Surrogate-model predictions

the NiSb(10-11)/hexagonal ZnS(10-10) interface was studied in ML-estimated r2SCAN+rVV10 (remark: this method failed a lab check: work of separation), where its work of separation (WoS) equals 1.36 J/m2.
the Ta2B(001)/Co2MnGa(110) interface was studied in ML-estimated r2SCAN+rVV10, where its work of separation (WoS) equals 4.78 J/m2.
Within ML-estimated r2SCAN+rVV10, Cmcm ZrTe5(010) on I4/mmm Y2BiO2(101) is found to have a work of separation (WoS) of 0.82 J/m2.
Within ML-estimated r2SCAN+rVV10, the Re(10-10)/Mo(100) interface is found to have a work of separation (WoS) of 5.25 J/m2.
Within ML-estimated r2SCAN+rVV10, the MgAu(110)/NbIr(110) interface is found to have a work of separation (WoS) of 3.02 J/m2.
Within ML-estimated r2SCAN+rVV10, La(111) on BaF2(110) (fluorite structure) (remark: this method failed a lab check: a work of adhesion's change between two substrates) is found to have an interfacial cleavage energy of 0.75 J/m2.
Pm-3m SrTl(100) on Fm-3m Cu(111) was studied in ML-estimated r2SCAN+rVV10, where its work of separation (WoS) equals 1.97 J/m2.
the ScPt(110)/LaSe(100) interface was studied in ML-estimated r2SCAN+rVV10, where its work of separation (WoS) equals 1.3 J/m2.
the ilmenite-type CaSnO3(10-14)/P(010) interface was studied in ML-estimated r2SCAN+rVV10, where its work of separation (WoS) equals 0.43 J/m2.
the tetragonal YSi2(101)/HgPo(100) interface was studied in ML-estimated r2SCAN+rVV10, where its work of separation (WoS) equals 1.44 J/m2.
Within ML-estimated r2SCAN+rVV10, the MoO3(100)/InN(10-10) interface is found to have a work of separation (WoS) of 0.59 J/m2.
Within ML-estimated r2SCAN+rVV10, the NbIr3(111)/Al(110) interface is found to have a work of separation (WoS) of 4.05 J/m2.
I-42m Cu2CdGeTe4(001) on P-4m2 InGaSb2(001) [zincblende (100)] was studied in ML-estimated r2SCAN+rVV10, where its work of separation (WoS) equals 0.76 J/m2.
P63/mmc TiSe(10-10) on P4132 Nb3Al2C(100) was studied in ML-estimated r2SCAN+rVV10, where its work of separation (WoS) equals 2.47 J/m2.
Within ML-estimated r2SCAN+rVV10, the FePt(100)/Y2BiO2(103) interface is found to have a work of separation (WoS) of 2.08 J/m2.
P63/mmc Ti3SiC2(0001) on P42/mnm IrO2(100) was studied in ML-estimated r2SCAN+rVV10, where its work of separation (WoS) equals 5.85 J/m2.
the Ti6Ge5(011)/Ni3S2(21-31) interface was studied in ML-estimated r2SCAN+rVV10, where its work of separation (WoS) equals 2.93 J/m2.
an Ag(111) coating on B-terminated ZrB2(0001) was studied in ML-estimated r2SCAN+rVV10 (remark: this method has passed no lab check, and failed one on pairs that react), where its interfacial cleavage energy equals 2.91 J/m2.
the SrTl(100)/ZnGa2Te4(100) interface was studied in ML-estimated r2SCAN+rVV10 (remark: this method failed a lab check: work of separation), where its work of separation (WoS) equals 1.35 J/m2.
Within ML-estimated r2SCAN+rVV10, the Cu(110)/CdSnAs2(101) interface (remark: this method failed a lab check: work of separation) is found to have a work of separation (WoS) of 1.64 J/m2.
Within ML-estimated r2SCAN+rVV10, the V3Sn(100)/PdTe2(0001) interface is found to have a work of separation (WoS) of 2.36 J/m2.
Within ML-estimated r2SCAN+rVV10, P63/mcm Y5Ge3(10-10) on F-43m NbRuSb(110) (remark: this method failed a lab check: work of separation) is found to have a work of separation (WoS) of 2.75 J/m2.
P63/mcm Ti5Si3(10-10) on P6/mmm YB2(10-11) was studied in ML-estimated r2SCAN+rVV10, where its work of separation (WoS) equals 3.26 J/m2.
the Tc(10-11)/ScNi2(110) interface was studied in ML-estimated r2SCAN+rVV10, where its work of separation (WoS) equals 4.65 J/m2.
a Hf(0001) coating on Si-terminated W5Si3(110) was studied in ML-estimated r2SCAN+rVV10 (remark: this method has passed no lab check, and failed one on pairs that react), where its interfacial cleavage energy equals 3.69 J/m2.
Pnma PdSi(011) on P63/m Ca5P3O12F(11-20) was studied in ML-estimated r2SCAN+rVV10 (remark: this method failed a lab check: work of separation), where its work of separation (WoS) equals 1.06 J/m2.
Within ML-estimated r2SCAN+rVV10, Fm-3m Ni(100) on P21 HfZrO4(001) [ferroelectric hafnia (100)] (remark: this method failed a lab check: work of separation) is found to have a work of separation (WoS) of 2.12 J/m2.
Fm-3m Ca(110) on Pm-3n Mo3Si(110) was studied in ML-estimated r2SCAN+rVV10, where its work of separation (WoS) equals 2.44 J/m2.
the ThTe(111)/Mo2GaC(0001) interface was studied in ML-estimated r2SCAN+rVV10, where its work of separation (WoS) equals 3.21 J/m2.
Within ML-estimated r2SCAN+rVV10, the NbB2(11-20)/Pt3Ge(101) interface is found to have a work of separation (WoS) of 3.89 J/m2.
Fm-3m Th(111) on Pnma ZrGe(010) was studied in ML-estimated r2SCAN+rVV10, where its work of separation (WoS) equals 2.61 J/m2.
Within ML-estimated r2SCAN+rVV10, a Bi(0001) coating on Sn-terminated Ti2SnC(0001) (remark: this method has passed no lab check, and failed one on pairs that react) is found to have an interfacial cleavage energy of 0.65 J/m2.